Machine-learning estimates (not first-principles results).

Calculations on CoAl(100) [Pm-3m] grown on Cu(111) [Fm-3m], fit 4 with ML-r²SCAN+rVV10 (remark: this method failed a lab check) yield a work of interfacial separation of 4.08 J/m^2.

Calculations on Fm-3m BaSe(100) on Fm-3m Au(111), fit 3 with ML-r²SCAN+rVV10 (remark: this method failed a lab check) yield a work of interfacial separation of 0.92 J/m^2.

Calculations on In(110) [I4/mmm] grown on C(0001) [P6_3/mmc] with ML-r²SCAN+rVV10 (remark: this method failed a lab check) yield a work of interfacial separation of 0.34 J/m^2.

With ML-r²SCAN+rVV10, we obtain for Fm-3m RbCl(110) on Pmn21 TaIrTe4(001) (remark: this method failed a lab check) a work of interfacial separation of 0.21 J/m^2.

With ML-r²SCAN+rVV10, we obtain for I4/mcm TiSb2(101) on Fm-3m K2SiF6(111) (remark: this method failed a lab check) a work of interfacial separation of 0.24 J/m^2.

With ML-r²SCAN+rVV10, we obtain for Sn(101) [I4_1/amd] grown on FePt(001) [P4/mmm] (remark: this method failed a lab check) a work of interfacial separation of 2.99 J/m^2.

Calculations on Ta2Ni(101) [I4/mcm] grown on RuAl(111) [Pm-3m] with ML-r²SCAN+rVV10 (remark: this method failed a lab check) yield a work of interfacial separation of 5.99 J/m^2.

Calculations on NbAs(001) [I4_1md] grown on Nb3Si2(110) [P4/mbm] with ML-r²SCAN+rVV10 (remark: this method failed a lab check) yield a work of interfacial separation of 4.57 J/m^2.